Approximate values: calculated results with some random noise added.

The approximate r²SCAN with HSE06 band edges barrier height Φ_Bn for the 4H-SiC(0001)/Y2C interface (remark: this method failed its lab check) is 2.39 eV.
For sulfur occupying Ge or Si lattice sites at the interface of Si0.5Ge0.5 on (001)-oriented silicon (1.69×10¹⁴ per cm²) (remark: the alloy is an ordered stand-in), the approximate HSE06 segregation energy E_seg from the Si0.5Ge0.5 interior is -0.05 eV.
For reference, the approximate HSE06 + SOC E_v(In0.5Ga0.5As0.5Sb0.5) - E_v(GaSb) for In0.5Ga0.5As0.5Sb0.5/GaSb, coherently strained to (001)-oriented GaSb is -0.3 eV.
Property: free energy of solute segregation to grain boundaries; system: a solid solution of rhodium in nickel at a temperature of 850 K; approximate r2SCAN value: about -0.24 eV.
If you need the association energy (positive = bound) for neutral pair from neutral constituents for the Bi_Ge-Al_Ge complex in diamond-cubic Ge (Fd-3m, No. 227), approximate HSE06 gives about 0.7 eV.
Applied to B_Al, B_Ga or B_In at the In0.5Al0.5P/In0.5Ga0.5P(001) interface (0.78×10¹⁴ per cm²), approximate r2SCAN gives the segregation energy E_seg from the In0.5Al0.5P interior as -0.09 eV.
The short answer is that the approximate HSE06 (2-/3-) level's depth below the conduction band minimum for the V_Ga-B_Ga complex in zinc-blende GaAs (remark: B_Ga–v_Ga can rearrange into a lower defect) is 0.6 eV.
At the approximate r²SCAN+rVV10 with HSE06 band edges level, the E_v(Ta2O5) - E_v(BaNiO3) for C2/c Ta2O5(100) on P63/mmc BaNiO3(10-10) is -0.4 eV.
System: Al on Si's site next to a vacancy of O in ZrSiO4 (I41/amd); functional: approximate PBE0; association energy (positive = bound) for Al_Si (q = -1) + V_O (q = +1) → (Al_Si–V_O) (q = 0): about 0.80 eV.
The entry for the Zn_Si-S_Si complex in diamond cubic Si records the approximate r2SCAN lowest energy found relative to the nearest-neighbour configuration for defects 5.45 Å apart in charge state 0 as 1.6 eV.
In this work, the E_c(ScOBr) - E_c(PtSTe) for 1L-ScOBr/1L-PtSTe at the approximate r²SCAN+rVV10 with HSE06 band edges level is 0.71 eV.
As for the AlGaN2(000-1)/RhPb2 interface (remark: this method failed its lab check), the barrier height Φ_Bn with approximate r²SCAN with HSE06 band edges comes out at about 2.72 eV.
Q: What is the approximate HSE06 + SOC E_c(CdSe) - E_c(Zn0.6875Cd0.3125Te) for Zn0.6875Cd0.3125Te/CdSe, coherently strained to (110)-oriented CdS0.5625Te0.4375? A: about -1.4 eV.
